Estimates, from a fitted model

# ML-estimated polycrystalline shear modulus [GPa]
Bi₀.₂Sb₀.₈IF₁₀ 8.1
Zr₀.₉₈Hf₀.₀₂ 37.4
Rh₂Br₃O₃F₁₅ 9.5
Mn0.9988Zn0.0012CO3 48.2
Al0.07Cu2Ge0.93Se3 22.6
LiTb2Fe2B11 147
DyNb5Sb2 63
Sr3MgTe4 22.5
PdC (Fm-3m) 59
Al(CuB)2 78
CdCo₂ 43.5
hexagonal Ti₂AlC₀.₆₂N₀.₃₈ (P6₃/mmc) 121
V0.0796Zn3In0.995Sb0.9154Te0.01 22.7
K3Ba2Cd3NF10 22.8
LiLaF4 32.8
LiH₅Br₂O₈ 13.7
Zn₃Al₂(SiO₄)₃ 88
ErCoNi 43.2
K0.73Sr0.27Fe2As2 27.9
orthorhombic Fe₁.₀₂Mo₀.₀₈₇V₀.₇₈₃Ni₀.₁₁P (Pnma) 115
hexagonal Ta₀.₀₄P₀.₉₆N₀.₉₂₇ (P6̄m2) 47.3